Estimated by a model fitted to DFT

CdTe (F-43m), Br migration by the vacancy mechanism, zinc-blende, on Te's site, paired with a vacancy of Te, charge +2 by ML-predicted r2SCAN -> migration barrier 1.35 eV
Ge (germanium), Ru diffusing interstitially, doubly positive by ML-estimated r2SCAN -> migration barrier 0.87 eV
zinc-blende boron monoarsenide, vacancy-assisted diffusion of substitutional Cd on B sites, net charge -4 by ML-r2SCAN -> migration barrier 3.85 eV
hcp cobalt metal, vacancy-assisted diffusion of substitutional P on Co sites by estimated r2SCAN -> migration barrier 0.88 eV
ZnTe (zinc telluride), vanadium diffusing interstitially, net charge 0 by ML-estimated HSE06 -> migration barrier 1.08 eV
rhombohedral yttrium oxide fluoride, Ta diffusing interstitially, triply positive by ML-estimated r2SCAN -> migration barrier 2.13 eV
bixbyite diindium trioxide, Fe diffusing interstitially, net charge 0 by ML-r2SCAN -> migration barrier 0.77 eV
bixbyite yttrium sesquioxide, Si diffusing interstitially, doubly positive by ML-r2SCAN -> migration barrier 1.76 eV
cuprite red copper oxide, B diffusing interstitially, triply positive by estimated r2SCAN -> migration barrier 0.77 eV
diamond-cubic carbon, vacancy-assisted diffusion of substitutional Ga on C sites, singly negative by ML-HSE06 -> migration barrier 9.09 eV
Si (elemental silicon), vacancy-assisted diffusion of substitutional Li on Si sites, singly positive by ML-predicted r2SCAN -> migration barrier 1.49 eV
anatase titanium(IV) oxide, Co diffusing interstitially, net charge 0 by ML-r2SCAN -> migration barrier 0.67 eV
Y3Al5O12 (Ia-3d), C migration by the vacancy mechanism, garnet, on O's site, paired with a vacancy of O, charge -2 by estimated r2SCAN -> migration barrier 3.58 eV
tetragonal tin(II) oxide, Ta diffusing interstitially, net charge +4 by estimated HSE06 -> migration barrier 1.23 eV
GaSb (gallium(III) antimonide), vacancy-assisted diffusion of substitutional Sc on Ga sites, singly negative by estimated r2SCAN -> migration barrier 1.78 eV
Al2O3 (C2/m), Co migration by the interstitial mechanism, θ-phase, charge +3 by ML-predicted HSE06 -> migration barrier 0.87 eV
ZnS (F-43m), Ti migration by the vacancy mechanism, zinc-blende, on Zn's site, paired with a vacancy of Zn, charge -2 by estimated r2SCAN -> migration barrier 1.49 eV
ZnSe (zinc monoselenide), vacancy-assisted diffusion of substitutional Nb on Zn sites, doubly negative by ML-estimated HSE06 -> migration barrier 1.65 eV
ZnO (zinc monoxide), vacancy-assisted diffusion of substitutional As on O sites, singly positive by surrogate r2SCAN -> migration barrier 1.91 eV
SnO2 (P42/mnm), N migration by the interstitial mechanism, rutile, charge -1 by estimated r2SCAN -> migration barrier 1.59 eV
zircon-type hafnium(IV) silicate, N diffusing interstitially, singly positive by surrogate HSE06 -> migration barrier 2.07 eV
α-quartz germanium(IV) oxide, Cr diffusing interstitially, net charge 0 by surrogate r2SCAN -> migration barrier 0.82 eV
AlN (aluminium nitride), Ag diffusing interstitially, net charge 0 by ML-r2SCAN -> migration barrier 0.57 eV
β-gallium sesquioxide, Pd diffusing interstitially, triply positive by surrogate r2SCAN -> migration barrier 0.84 eV